Surrogate-model predictions

{"formula": "wurtzite GaN", "sg": "P63mc", "case": "C_i interstitial next to a Co interstitial", "xc": "ML-estimated HSE06", "defect-pair binding energy for C_i(+1) + Co_i(+2) → C_i–Co_i(+3) [eV]": -0.16}
{"formula": "β-Ga2O3", "case": "nearest-neighbor pair of a Sn_Ga substitution and rhenium in place of one gallium atom", "xc": "surrogate HSE06", "reaction energy gain for Re_Ga(+2) + Sn_Ga(+1) → Re_Ga–Sn_Ga(+3) [eV]": -0.67}
{"formula": "HfSiO4", "sg": "I41/amd", "case": "Al on Si's site next to O on Hf's site", "xc": "ML-HSE06", "binding energy (positive if they attract) (Al_Si(-1) + O_Hf(-3) → Al_Si–O_Hf(-4)) [eV]": -0.18}
{"formula": "wurtzite AlN", "case": "C on Al's site next to Hf on Al's site", "xc": "ML-estimated HSE06", "energy lowering upon pairing, C_Al(-2) + Hf_Al(0) → C_Al–Hf_Al(-2) [eV]": 2.62}
{"formula": "anatase TiO2", "sg": "I41/amd", "case": "vacancy on the Ti sublattice directly beside a single Lu atom replacing Ti", "xc": "ML-estimated HSE06", "binding energy (positive if they attract) (Fermi level at the conduction band's bottom) [eV]": -0.14}
{"formula": "monoclinic HfO2", "case": "extra Co atom between lattice sites paired with W on the Hf sublattice at nearest-neighbour distance", "xc": "ML-estimated HSE06", "binding energy (positive if they attract) (W_Hf(-1) + Co_i(0) → W_Hf–Co_i(-1)) [eV]": 0.82}
{"formula": "SiC", "case": "0 state of the Mn_Si–V_Si complex, 3C", "xc": "estimated HSE06", "migration energy [eV]": 5.21}
{"formula": "TiN", "sg": "Fm-3m", "case": "vacancy-mediated Al diffusion, rock-salt, on N's site, paired with a vacancy of N", "xc": "ML-predicted r2SCAN", "migration barrier [eV]": 3.82}
{"formula": "θ-Al2O3", "case": "Re on Al's site next to a vacancy of O", "xc": "ML-estimated HSE06", "remark": "shallow levels aren't counted", "position of the +4/+3 level above the VBM [eV]": 1.32}
{"formula": "Si2N2O", "case": "Au atom at an interstitial site carrying total charge 0, orthorhombic", "xc": "surrogate r2SCAN", "diffusion barrier [eV]": 0.6}
{"formula": "hexagonal La2O3", "sg": "P-3m1", "case": "interstitial H next to interstitial N", "xc": "surrogate HSE06", "binding energy with pair and constituents neutral [eV]": 3.19}
{"formula": "zinc-blende InP", "sg": "F-43m", "case": "C at a site normally held by P and one Ga atom in place of a host P atom side by side", "xc": "ML-estimated HSE06", "remark": "shallow levels aren't counted", "transition level above valence band (-1/-2) [eV]": 1.16}
{"formula": "zinc-blende GaAs", "sg": "F-43m", "case": "complex of W at a site normally held by Ga and an extra Ni atom between lattice sites at nearest-neighbour separation", "xc": "ML-predicted HSE06", "energy gain upon W_Ga(+2) + Ni_i(0) → W_Ga–Ni_i(+2) [eV]": 0.15}
{"formula": "ZrO2", "case": "Sb in interstitial configuration [-1], tetragonal", "xc": "ML-predicted r2SCAN", "energy barrier for diffusion (excluding formation) [eV]": 0.9}
{"formula": "rhombohedral LaAlO3", "case": "interstitial Ta atoms [+2]", "xc": "surrogate r2SCAN", "rate-limiting migration barrier [eV]": 1.83}
{"formula": "periclase (MgO)", "case": "nearest-neighbour configuration of the Co_i defect and substitutional La on the Mg site", "xc": "surrogate HSE06", "remark": "shallow levels aren't counted", "transition level above valence band (+2/+1) [eV]": 4.82}